ML-r2SCAN+D3 predicts that As0.25S0.75 glass (remark: a learned potential made the glass) has an estimated Eg (without band tails) of 2.2 eV.

ML-HSE06 gives Si0.93Y0.04Ti0.03OxNy glass (N/(N+O) = 0.12) (remark: a learned potential made the glass) an estimated bandgap energy with band tails included of 4.1 eV.

ML-HSE06 predicts that As72Ga6S13Te9 glass (remark: a learned potential made the glass) has an estimated Eg (without band tails) of 1.6 eV.

ML-HSE06 gives amorphous As79Ti21 oxide (remark: a learned potential made the glass) an estimated bandgap energy with band tails included of 4.3 eV.

ML-HSE06 predicts that As37Sb3Te60 glass (remark: a learned potential made the glass) has an estimated Eg (without band tails) of 1.3 eV.

ML-r²SCAN gives Si0.67Ti0.28Ta0.05OxNy glass (N/(N+O) = 0.3) (remark: a learned potential made the glass) an estimated bandgap energy with band tails included of 2.0 eV.

ML-r²SCAN gives Si0.61Al0.39OxNy glass (N/(N+O) = 0.3) (remark: a learned potential made the glass) an estimated bandgap energy with band tails included of 3.7 eV.

ML-r2SCAN+D3 predicts that S47Sb7Se46 glass (remark: a learned potential made the glass) has an estimated Eg (without band tails) of 1.7 eV.

ML-HSE06 gives Ga9Sb11Se62Si18 glass (remark: a learned potential made the glass) an estimated Eg (without band tails) of 2.5 eV.

ML-HSE06 predicts that amorphous Mg57Al40Si3 oxide (remark: a learned potential made the glass) has an estimated bandgap energy with band tails included of 4.7 eV.

ML-r2SCAN+D3 gives amorphous Sb9Ga11S51Te29 (remark: a learned potential made the glass) an estimated Eg (without band tails) of 1.1 eV.

ML-r²SCAN gives Si0.63Mg0.29Y0.08OxNy glass (N/(N+O) = 0.36) (remark: a learned potential made the glass) an estimated bandgap energy with band tails included of 3.4 eV.

ML-HSE06 predicts that Si0.48Y0.42Al0.1OxNy glass (N/(N+O) = 0.37) (remark: a learned potential made the glass) has an estimated bandgap energy with band tails included of 4.3 eV.

ML-HSE06 gives Ga8Ge15S35Si42 glass (remark: a learned potential made the glass) an estimated Eg (without band tails) of 2.1 eV.

ML-r²SCAN gives amorphous Sb91Ta9 oxide (remark: a learned potential made the glass) an estimated bandgap energy with band tails included of 2.5 eV.

ML-r²SCAN gives Si0.55Al0.33Sc0.12OxNy glass (N/(N+O) = 0.2) (remark: a learned potential made the glass) an estimated bandgap energy with band tails included of 3.4 eV.

ML-r²SCAN predicts that La0.49Al0.36Si0.15O1.575 glass (remark: a learned potential made the glass) has an estimated bandgap energy with band tails included of 4.2 eV.

ML-HSE06 gives amorphous Si82Ta13Sc5 oxide (remark: a learned potential made the glass) an estimated bandgap energy with band tails included of 5.5 eV.

ML-HSE06 gives amorphous Si57Al39Ti4 oxynitride with 26% N (remark: a learned potential made the glass) an estimated bandgap energy with band tails included of 3.7 eV.

ML-r²SCAN gives amorphous Si57Ta43 oxynitride with 18% N (remark: a learned potential made the glass) an estimated bandgap energy with band tails included of 2.7 eV.

ML-r2SCAN+D3 gives Ga47Te53 glass (remark: a learned potential made the glass) an estimated Eg (without band tails) of 1.4 eV.

ML-HSE06 predicts that As55S45 glass (remark: a learned potential made the glass) has an estimated Eg (without band tails) of 2.3 eV.

ML-r2SCAN+D3 predicts that As24Se7Te69 glass (remark: a learned potential made the glass) has an estimated Eg (without band tails) of 1.0 eV.

ML-HSE06 predicts that Ge6S26Si22Te46 glass (remark: a learned potential made the glass) has an estimated Eg (without band tails) of 1.9 eV.